1. β-Al0.75Ga1.25O3/β-In0.25Ga1.75O3 on β-Al1.25In0.5Ga0.25O3(010): an ML model of a dielectric-dependent hybrid + spin-orbit coupling (remark: this method failed a lab check) band offset CBM(second layer) − CBM(first layer) -0.98 eV
2. BiScO3/KTaxNb1−xO3 (x = 0.25) heterojunction, strained to CaHfO3 (001): an ML model of a dielectric-dependent hybrid + spin-orbit coupling (remark: this method failed a lab check) band offset CBM(second layer) − CBM(first layer) -1.18 eV
3. LaAl0.5Sc0.5O3/PbTiO3 on SrTiO3(001): an ML model of a dielectric-dependent hybrid + spin-orbit coupling (remark: this method failed a lab check) band offset CBM(second layer) − CBM(first layer) -2.89 eV
4. β-AlIn0.5Ga0.5O3/β-AlIn0.25Ga0.75O3 on β-Al0.5Ga1.5O3(010): an ML model of a dielectric-dependent hybrid + spin-orbit coupling (remark: this method failed a lab check) band offset CBM(second layer) − CBM(first layer) 0.65 eV
5. La0.5Y0.5Al0.5In0.5O3/BaTiO3 heterojunction, strained to SrTiO3 (001): an ML model of a dielectric-dependent hybrid + spin-orbit coupling (remark: this method failed a lab check) band offset CBM(second layer) − CBM(first layer) -2.75 eV
6. La0.5Bi0.5Al0.25Sc0.75O3/KxAg1−xNbO3 (x = 0.5) heterojunction, strained to Y0.5Bi0.5ScO3 (001): an ML model of a dielectric-dependent hybrid + spin-orbit coupling (remark: this method failed a lab check) band offset CBM(second layer) − CBM(first layer) -1.53 eV
7. SrZrxHf1−xO3 (x = 0.5)/KTaxNb1−xO3 (x = 0.5) heterojunction, strained to Ba0.5Pb0.5TiO3 (001): an ML model of a dielectric-dependent hybrid + spin-orbit coupling (remark: this method failed a lab check) band offset CBM(second layer) − CBM(first layer) -2.54 eV
8. KTaxSb1−xO3 (x = 0.75)/PbZrO3 heterojunction, strained to NdScO3 (001): an ML model of a dielectric-dependent hybrid + spin-orbit coupling (remark: this method failed a lab check) band offset CBM(second layer) − CBM(first layer) 0.46 eV
9. YGaO3/Ba0.5Sr0.5TiO3 on SrSnO3(001): an ML model of a dielectric-dependent hybrid + spin-orbit coupling (remark: this method failed a lab check) band offset CBM(second layer) − CBM(first layer) -1.87 eV
10. PbSnO3/PbTiO3 heterojunction, strained to SrZr0.5Ti0.5O3 (001): an ML model of a dielectric-dependent hybrid + spin-orbit coupling (remark: this method failed a lab check) band offset CBM(second layer) − CBM(first layer) -0.18 eV
11. β-(AlxGa1−x)2O3 (x = 0.625)/β-AlxIn1−xGaO3 (x = 0.75) heterojunction, strained to β-Sc2O3 (010): an ML model of a dielectric-dependent hybrid + spin-orbit coupling (remark: this method failed a lab check) band offset CBM(second layer) − CBM(first layer) -0.74 eV
12. β-Al0.25In0.25Ga1.5O3/β-(AlxGa1−x)2O3 (x = 0.25) heterojunction, strained to β-In0.25Ga1.75O3 (−201): an ML model of a dielectric-dependent hybrid + spin-orbit coupling (remark: this method failed a lab check) band offset CBM(second layer) − CBM(first layer) 0.17 eV
13. β-(AlxGa1−x)2O3 (x = 0.125)/β-Al0.25In0.5Ga1.25O3 heterojunction, strained to β-Ga2O3 (001): an ML model of a dielectric-dependent hybrid + spin-orbit coupling (remark: this method failed a lab check) band offset CBM(second layer) − CBM(first layer) -0.39 eV
14. Sr0.5Pb0.5Zr0.75Ti0.25O3/Y0.5Bi0.5Al0.25Sc0.75O3 heterojunction, strained to KTa0.75Nb0.25O3 (001): an ML model of a dielectric-dependent hybrid + spin-orbit coupling (remark: this method failed a lab check) band offset CBM(second layer) − CBM(first layer) 0.65 eV
15. LaGaO3/LaGa0.5Sc0.5O3 on PrScO3(001): an ML model of a dielectric-dependent hybrid + spin-orbit coupling (remark: this method failed a lab check) band offset CBM(second layer) − CBM(first layer) 1.07 eV
16. KxNa1−xSbO3 (x = 0.5)/CaTiO3 heterojunction, strained to CaZr0.5Ge0.5O3 (001): an ML model of a dielectric-dependent hybrid + spin-orbit coupling (remark: this method failed a lab check) band offset CBM(second layer) − CBM(first layer) 2.06 eV